Approximate values: calculated results with some random noise added.

We report the approximate HSE06 + spin-orbit coupling valence band offset of ZnSe with respect to ZnS0.4375Te0.5625 for a zinc selenide/ZnS0.4375Te0.5625 heterostructure, coherently strained to (001)-oriented GaAs as about -0.73 eV.
Based on approximate HSE06, the donor ionization energy (+/0) for the Zn-Na pair (Zn_Si–Na_i) in c-Si (remark: at or just beyond a band edge in HSE06) is estimated at 1.51 eV.
With approximate r2SCAN (VASP, relaxed), the n-SBH change for the B dopant occupying Si site 1 in layer 4 of an amorphous Ti0.50(Si,Ge)0.50 contact to Si0.5Ge0.5 (2 Ge and 2 Si nearest neighbors, sample 14) is about 0.76 eV.
For the phosphorus dopant replacing silicon at site 1 of atomic plane 5 (coordinated by 4 Si) at the interface between silicon and amorphous Ti0.50Si0.50, sample 17, we find the approximate r2SCAN (VASP, unrelaxed) n-SBH change to be about -1.1 eV.
Going by approximate HSE06, the three-dimensional migration energy for Se migration by the vacancy mechanism in C (Fd-3m, diamond-cubic, on C's site, paired with a vacancy of C, charge 0) (remark: r2SCAN's barrier changed by +0.40 eV from the smaller supercell to the larger, so it may not be converged in the cell's size; The program warned of excitonic_instability at the lowest form or on the highest hop, so an electronic state may not be the lowest; At the highest saddle the closed shell isn't the lowest electronic state) should be about 9.3 eV.
Note on a vertical PtTeSe/HfSeS heterostructure of monolayers: conduction band offset of PtTeSe with respect to HfSeS with approximate r2SCAN+rVV10 with HSE06 band edges is about -0.04 eV.
